Output of a DFT surrogate for known or invented materials (not first-principles results).

formula & space group & method & remark & result \\
\hline
Ca$_2$AgZnF$_8$ & R$\bar{3}$c & ML-HSE06 & - & estimated band gap 2.11 eV \\
In$_{0.25}$Ga$_{0.75}$As$_{0.6875}$Sb$_{0.3125}$/CdS heterojunction (substrate: CdTe(001)) & - & ML-HSE06 + SOC & this method failed a lab check & conduction band lineup (CdS measured from In$_{0.25}$Ga$_{0.75}$As$_{0.6875}$Sb$_{0.3125}$) 0.27 eV \\
(10$\bar{1}$0)-oriented TaRuY surface & P$\bar{6}$m2 & ML-r2SCAN & - & surface formation energy 1.62 J/m2 \\
In$_{0.125}$Ga$_{0.875}$As$_{0.8125}$P$_{0.1875}$/GaAsSb (Sb content 12.5%) heterojunction (substrate: GaAs(001)) & - & ML-HSE06 + SOC & this method failed a lab check & conduction band lineup (GaAs$_{0.875}$Sb$_{0.125}$ measured from In$_{0.125}$Ga$_{0.875}$As$_{0.8125}$P$_{0.1875}$) 0.00 eV \\
amorphous As60Y40 oxynitride with 35% N & - & ML-HSE06 & a learned potential made the glass & estimated band gap including tail states 3.60 eV \\
a-Se-Te-Ge (31 at.% Te and 24 at.% Ge, balance Se) & - & an ML model of a learned potential & - & dens. 4.53 g/cm³ \\
ScAl$_3$(110)/cubic CdSe(110) Schottky contact & - & ML-r2SCAN+rVV10 with HSE06 band edges & this method failed a lab check & electron Schottky barrier -0.17 eV \\
film of Ga$_3$Ba on ZrO$_2$ & - & ML-r2SCAN & a learned potential made the glass & work of adhesion W$_{ad}$ for rigid separation 1.65 J/m2 \\